Approximate values: calculated results with some random noise added.

In approximate r2SCAN (VASP, relaxed), the n-SBH change associated with Se in a void on the film side of the a-Ti₀.₅₀Si₀.₅₀/Si interface (wide sample 2, site 1, coordinated by 2 Ti and 5 Si) is 0.05 eV.
The approximate r2SCAN (VASP, relaxed, cells: 2, spin orbit: False) prediction for the n-SBH change of the Si/amorphous Co₀.₅₀Si₀.₅₀ interface (sample 2) with Sb in place of Si at site 4 of layer 2 (neighboring atoms: 1 Co and 4 Si) is about -0.2 eV.
Within approximate r2SCAN (VASP, unrelaxed), the n-SBH change for substitutional S on Ge site 3 (4 Ti and 3 Si neighbors) in the amorphous Ti₀.₅₀(Si,Ge)0.50 contact film on Si₀.₅Ge₀.₅ (wide sample 3) comes to about 0.0 eV.
The approximate r2SCAN (VASP, relaxed) result for the n-SBH change of Si₀.₅Ge₀.₅ contacted by amorphous Ti₀.₅₀(Si,Ge)0.50 with phosphorus substituted for germanium at site 6 of the film (adjacent to 5 Ti, 1 Ge and 1 Si, wide sample 4) is 0.03 eV.
According to approximate r2SCAN (VASP, relaxed, k points: 4), the n-SBH change for substitutional Ga on Si site 1 (2 Ge and 2 Si neighbors) in layer 4 of the a-Ti₀.₅₀(Si,Ge)0.50/Si₀.₅Ge₀.₅ interface (sample 1) equals 0.80 eV.
For sample 2 of the contact of amorphous Pt₀.₅₀Si₀.₅₀ on silicon with Si replaced by P at plane 2, site 4 (4 Si neighbours), approximate r2SCAN (VASP, relaxed) gives the n-SBH change as about -0.46 eV.
For sample 15 of the contact of amorphous Ti₀.₅₀Si₀.₅₀ on silicon with Si replaced by As at plane 2, site 1 (4 Si neighbours), approximate HSE06+SOC gives the n-SBH change as about -0.40 eV.
We consider sample 3 of the contact of amorphous Ti₀.₅₀Si₀.₅₀ on silicon with Si replaced by In at plane 4, site 4 (4 Si neighbours), for which the approximate r2SCAN (VASP, relaxed, k points: 4, spin orbit: False) n-SBH change is 0.52 eV.
If you need the n-SBH change for the Si/amorphous Ti₀.₅₀Si₀.₅₀ interface (sample 14) with B in place of Si at site 4 of layer 2 (neighboring atoms: 3 Ti and 3 Si), approximate HSE06 (Ansatz, unrelaxed) gives about 0.11 eV.
Going by approximate r2SCAN (VASP, unrelaxed, k points: 4), the n-SBH change for substitutional P on Si site 1 (2 Ge and 2 Si neighbors) in layer 3 of the a-Ti₀.₅₀(Si,Ge)0.50/Si₀.₅Ge₀.₅ interface (sample 1) should be about -0.42 eV.
Result for sample 3 of the contact of amorphous Ti₀.₅₀Si₀.₅₀ on silicon with Si replaced by Ga at plane 5, site 1 (4 Si neighbours), approximate r2SCAN (VASP, relaxed) level, n-SBH change: 1.0 eV.
Note that the approximate HSE06+SOC n-SBH change for sample 2 of the contact of amorphous Hf₀.₅₀Si₀.₅₀ on silicon with Si replaced by Sn at plane 4, site 1 (4 Si neighbours) is 0.1 eV.
The predicted n-SBH change for sample 11 of the contact of amorphous Ti₀.₅₀Si₀.₅₀ on silicon with Si replaced by Al at plane 3, site 1 (4 Si neighbours), using approximate r2SCAN (VASP, relaxed, k points: 4), is about 0.2 eV.
The approximate r2SCAN (VASP, relaxed) prediction for the n-SBH change of In in a void of the film (site 1, with 2 Ti and 8 Si as neighbours) at a contact of amorphous Ti0.50Si0.50 on Si, sample 10 is 0.12 eV.
Question: For sample 10 of the contact of amorphous Ti₀.₅₀Si₀.₅₀ on silicon with Si replaced by B at plane 4, site 2 (4 Si neighbours), what is the n-SBH change in approximate r2SCAN (VASP, relaxed, cells: 4, k points: 1)? Answer: about 0.85 eV.
